Estimates from a network trained on simulations for materials that may not exist.

Formula, Space group, System, Functional, Remark, Result
KRb3CdBi2Au, "P3, trigonal", -, ML-r²SCAN+rVV10, -, mean electron mass 0.24 electron masses
Pb5V, "C2/m, monoclinic", -, ML-r2SCAN, -, energy of formation 0.1 eV per atom
amorphous SiO2/HfO2 gate stack with 50% Te–50% P oxide dipole layer, -, -, ML-r2SCAN, a learned potential made the glass; this method failed a lab check; the HfO2 is largely crystalline, threshold shift -0.86 V
"SrSn0.25Ti0.75O3–LaScO3 heterointerface, pseudomorphic on Y0.5Bi0.5ScO3(001)", -, -, an ML model of a dielectric-dependent hybrid+SOC, this method failed a lab check, electron barrier from the first layer into the second 2.5 eV
MgBa3Zn8, "P3m1, trigonal", -, ML-r2SCAN, -, energy of formation -0.1 eV per atom
CaHI homobilayer, -, -, ML-r²SCAN+rVV10, this method failed a lab check, work of separation 0.23 J/m²
a-Ga0.5Zn0.32Sn0.18O1.43, -, -, ML-r²SCAN+rVV10, a learned potential made the glass, formation energy -1.8 eV/atom
LiSc2Zn4Fe, "P4/mmm, tetragonal", -, ML-r2SCAN, -, resistivity at 300 K 33 μΩ cm
Cs7K8RbTe8SeS7, P21/c, -, ML-r²SCAN+rVV10, -, mean electron mass 1.1 electron masses
Hf5Al3N, "P63/mcm, hexagonal", (10-12)-oriented surface, ML-r²SCAN+rVV10, -, work function 3.9 eV
beryllium selenide, "P42/mnm, tetragonal", -, ML-HSEsol, -, energy of formation -0.9 eV per atom
a-Nb0.83Ti0.17O2.415, -, -, ML-r²SCAN with HSE06's shift, a learned potential made the glass; this method failed a lab check, predicted Tauc gap 4.1 eV
VSe2/1L-ZrSe3 contact, -, -, ML-r²SCAN+rVV10 with HSE06 band edges, this method failed a lab check, electron barrier 0.6 eV
a-Hf-Ba-O (cation ratio Hf:Ba = 51:49), -, -, ML-r²SCAN with HSE06's shift, a learned potential made the glass; this method failed a lab check, predicted Tauc gap 5.1 eV
Cs3Mn3V4O16, "P-1, triclinic", -, ML-HSE06, -, predicted band gap 2.8 eV
S in the Al matrix (T = 450 K), -, -, ML-r2SCAN, -, free energy of segregation to grain boundaries -1.1 eV